# Surrogate-model predictions for known or invented materials (not simulated directly)

monoclinic Li2BaGeTeSe3 (Cm) by ML-r²SCAN+rVV10 shifted to the HSE06 gap => 589 nm absorption coefficient due to k-conserving transitions 0.1 per μm
triclinic KTa2(P3O10)(PO4)2 (P-1) by ML-r²SCAN shifted to the HSE06 gap => 589 nm absorption coefficient due to k-conserving transitions 0.0 per μm
monoclinic C11H14O3Bi2 (P21) by ML-r²SCAN+rVV10 shifted to the HSE06 gap => 589 nm absorption coefficient due to k-conserving transitions 0.0 per μm
monoclinic KNb2PSe10 (Pc) by ML-r²SCAN+rVV10 shifted to the HSE06 gap => 589 nm absorption coefficient due to k-conserving transitions 2.9 per μm
monoclinic K7H5Cl2O2Re (P21/m) by ML-r²SCAN+rVV10 shifted to the HSE06 gap => 589 nm absorption coefficient due to k-conserving transitions 0.0 per μm
trigonal Y2SnCl6 (P321) by ML-r²SCAN+rVV10 shifted to the HSE06 gap => 589 nm absorption coefficient due to k-conserving transitions 0.0 per μm
SrLaCuS3 (Pnma) by ML-r²SCAN shifted to the HSE06 gap+SOC => 589 nm absorption coefficient due to k-conserving transitions 0.2 per μm
triclinic Y3In2Se6S (P-1) by ML-r²SCAN shifted to the HSE06 gap => 589 nm absorption coefficient due to k-conserving transitions 4.5 per μm
trigonal SrCd(OH)2Br2 (P3m1) by ML-r²SCAN+rVV10 shifted to the HSE06 gap => 589 nm absorption coefficient due to k-conserving transitions 0.0 per μm
orthorhombic ScO(NO3) (Pcca) by ML-r²SCAN+rVV10 shifted to the HSE06 gap => 589 nm absorption coefficient due to k-conserving transitions 0.0 per μm
monoclinic LiScW2O8 (C2) by ML-r²SCAN shifted to the HSE06 gap => 589 nm absorption coefficient due to k-conserving transitions 0.0 per μm
orthorhombic AgBiSnS4 (Imma) by ML-r²SCAN shifted to the HSE06 gap => 589 nm absorption coefficient due to k-conserving transitions 5.5 per μm
orthorhombic SbCu3O2(SeO3)2I (Pmmn) by ML-r²SCAN+rVV10 shifted to the HSE06 gap => 589 nm absorption coefficient due to k-conserving transitions 0.1 per μm
orthorhombic Sr4Ca5TiSb4As4 (Pnma) by ML-r²SCAN+rVV10 shifted to the HSE06 gap => 589 nm absorption coefficient due to k-conserving transitions 19.6 per μm
Ge8H6Cl2HgP4 (P21/c) by ML-r²SCAN+rVV10 shifted to the HSE06 gap => 589 nm absorption coefficient due to k-conserving transitions 0.0 per μm
trigonal Cs3SrCd2F9 (P-3m1) by ML-r²SCAN shifted to the HSE06 gap => 589 nm absorption coefficient due to k-conserving transitions 0.0 per μm
monoclinic CsBeP (C2/m) by ML-r²SCAN+rVV10 shifted to the HSE06 gap => 589 nm absorption coefficient due to k-conserving transitions 0.0 per μm
tetragonal Mg2CdSb2 (P42/nmc) by ML-r²SCAN+rVV10 shifted to the HSE06 gap => 589 nm absorption coefficient due to k-conserving transitions 12.9 per μm
SeO2F2 (Fdd2) by ML-r²SCAN+rVV10 shifted to the HSE06 gap => 589 nm absorption coefficient due to k-conserving transitions 0.0 per μm
monoclinic MgBiF5 (C2/c) by ML-r²SCAN shifted to the HSE06 gap => 589 nm absorption coefficient due to k-conserving transitions 0.0 per μm
LiV(HAsO4)2 (P1) by ML-r²SCAN+U shifted to the HSE06 gap => 589 nm absorption coefficient due to k-conserving transitions 0.0 per μm
RbPaS3 (Pm-3m) by ML-r²SCAN+rVV10 shifted to the HSE06 gap => 589 nm absorption coefficient due to k-conserving transitions 4.5 per μm
RbLiPF6 (P-31c) by ML-r²SCAN shifted to the HSE06 gap => 589 nm absorption coefficient due to k-conserving transitions 0.0 per μm
monoclinic Y(PoO3)F (P21/m) by ML-r²SCAN shifted to the HSE06 gap => 589 nm absorption coefficient due to k-conserving transitions 0.0 per μm
Ba3Al2HfO8 (P-3m1) by ML-r²SCAN shifted to the HSE06 gap => 589 nm absorption coefficient due to k-conserving transitions 0.0 per μm
BaAl2V6Zn3Ge2O26 (Pm) by ML-r²SCAN shifted to the HSE06 gap => 589 nm absorption coefficient due to k-conserving transitions 0.0 per μm
Rb2BaCdAs2 (P-4m2) by ML-r²SCAN+rVV10 shifted to the HSE06 gap => 589 nm absorption coefficient due to k-conserving transitions 11.4 per μm
triclinic NdBiO3 (P1) by ML-r²SCAN shifted to the HSE06 gap+SOC => 589 nm absorption coefficient due to k-conserving transitions 0.0 per μm
trigonal SrCa2Sb2 (P-3m1) by ML-r²SCAN shifted to the HSE06 gap+SOC => 589 nm absorption coefficient due to k-conserving transitions 3.7 per μm
CaCuSbSe3 (P21/m) by ML-r²SCAN shifted to the HSE06 gap => 589 nm absorption coefficient due to k-conserving transitions 2.3 per μm
monoclinic Be4GeS6 (Cc) by ML-r²SCAN shifted to the HSE06 gap => 589 nm absorption coefficient due to k-conserving transitions 0.0 per μm
cubic BiCoTe (P213) by ML-r²SCAN shifted to the HSE06 gap+SOC => 589 nm absorption coefficient due to k-conserving transitions 64.8 per μm